Estimates from a network trained on simulations for known or invented materials (not calculations)

Task: estimate the ML-HSE06 result for a Sn dopant on a Sb site in PtSbY (No. 216) (remark: further charges may be stable).
Answer: transition level above valence band (0/-1) 0.01 eV

Task: estimate the ML-HSE06 result for a vacancy on the Cu sublattice in AlCu2SSe3Si3 (No. 2) (remark: further charges may be stable).
Answer: transition level above valence band (0/-1) 0.11 eV

Task: estimate the ML-r2SCAN with HSE06 band edges result for interstitial H in Rb2PdF6 (Fm-3m) (remark: further charges may be stable).
Answer: transition level above valence band (0/-1) 3.92 eV

Task: estimate the ML-r2SCAN with HSE06 band edges result for a N dopant on a Se site in AlGaSe6Zn3 (No. 146) (remark: further charges may be stable).
Answer: transition level above valence band (0/-1) 0.36 eV

Q: What does ML-HSE06 give for Sn on S's site in Ba2SnS4 (Ama2) (remark: further charges may be stable)?
A: The transition level above valence band (0/-1) is 2.56 eV.

Task: estimate the ML-PBE0 result for an Al dopant on a Si site in zircon (O4SiZr) (remark: further charges may be stable).
Answer: transition level above valence band (0/-1) 1.08 eV

Task: estimate the ML-HSE06 result for Mo on the Se site in MoO6PbSe (No. 113) (remark: further charges may be stable).
Answer: transition level above valence band (0/-1) 3.16 eV

Q: What does ML-r2SCAN+rVV10 with HSE06 band edges give for a Mn dopant on an Y site in Se3Y2 (No. 70) (remark: further charges may be stable)?
A: The transition level above valence band (0/-1) is 0.88 eV.

Task: estimate the ML-r2SCAN with HSE06 band edges result for an Al dopant on a Hf site in Hf7O16Zr (No. 1) (remark: further charges may be stable).
Answer: transition level above valence band (0/-1) 1.06 eV

Task: estimate the ML-r2SCAN with HSE06 band edges result for a F dopant on an O site in rooseveltite (AsBiO4) (remark: further charges may be stable).
Answer: transition level above valence band (0/-1) 2.79 eV

Task: estimate the ML-r2SCAN with HSE06 band edges result for Sb on Cr's site in RbGaCr2O8 (C2/m) (remark: further charges may be stable).
Answer: transition level above valence band (0/-1) 2.24 eV

Q: What does ML-HSE06 give for a C dopant on an O site in O21S6Sb2 (No. 2) (remark: further charges may be stable)?
A: The transition level above valence band (0/-1) is 2.90 eV.

Q: What does ML-HSE06 give for a vacancy on the S sublattice in C2HN3PbS (No. 61) (remark: further charges may be stable)?
A: The transition level above valence band (0/-1) is 2.74 eV.

Q: What does ML-r2SCAN with HSE06 band edges give for Li on Sr's site in Sr2Bi2O7 (Imma) (remark: further charges may be stable)?
A: The transition level above valence band (0/-1) is 0.86 eV.

Task: estimate the ML-HSE06 result for an As dopant on a Te site in O3Te (No. 167) (remark: further charges may be stable).
Answer: transition level above valence band (0/-1) 1.02 eV

Q: What does ML-HSE06 give for Zn on Hg's site in Cu2HgSiS4 (Pmn21) (remark: further charges may be stable)?
A: The transition level above valence band (0/-1) is 1.87 eV.

Task: estimate the ML-r2SCAN with HSE06 band edges result for a P dopant on a Se site in Sc3Se6Y (No. 11) (remark: further charges may be stable).
Answer: transition level above valence band (0/-1) 0.18 eV

Task: estimate the ML-r2SCAN with HSE06 band edges result for a N dopant on an O site in orthoenstatite MgO3Si (remark: further charges may be stable).
Answer: transition level above valence band (0/-1) 2.84 eV

Task: estimate the ML-r2SCAN with HSE06 band edges result for a vacancy on the Sc sublattice in Gd3O36ScTa12 (No. 8) (remark: further charges may be stable).
Answer: transition level above valence band (0/-1) 1.21 eV

Q: What does ML-DD-RSH-CAM give for a vacancy on the As sublattice in AsGeMgP (No. 24) (remark: further charges may be stable)?
A: The transition level above valence band (0/-1) is 0.92 eV.

Task: estimate the ML-HSE06 result for a vacancy on the Ag sublattice in Ag2BaS2SiTe2 (No. 13) (remark: further charges may be stable).
Answer: transition level above valence band (0/-1) 0.04 eV

Q: What does ML-DD-RSH-CAM give for a Si dopant on a B site in BInO3 (No. 167) (remark: further charges may be stable)?
A: The transition level above valence band (0/-1) is 6.24 eV.

Task: estimate the ML-HSE06 result for a Cu dopant on a B site in B3O6Tb (No. 72) (remark: further charges may be stable; 4f levels left out).
Answer: transition level above valence band (0/-1) 1.73 eV

Q: What does ML-HSE06 give for a Li dopant on a Ge site in GeO (No. 29) (remark: further charges may be stable)?
A: The transition level above valence band (0/-1) is 0.14 eV.